Surrogate-model predictions

At the ML-estimated r2SCAN+rVV10 level, NiSi (001)/YbIn (100) shows a W_sep of 2.5 J/m2.
According to ML-estimated r2SCAN+rVV10, SnF₃ (111)/Tl₂O (0001) has a W_sep of 0.26 J/m2.